Estimates for ideal, clean interfaces

Within estimated r2SCAN+rVV10, the I4/mcm W5Si3 (100)/I4/mcm Ta2Si (101) interface is found to have a work of separation of 3.73 J/m².

the Pm-3m RuAl (110)/P63/mcm Ti5Si3 (10-10) interface was studied in estimated r2SCAN+rVV10, where its work of separation equals 5.01 J/m².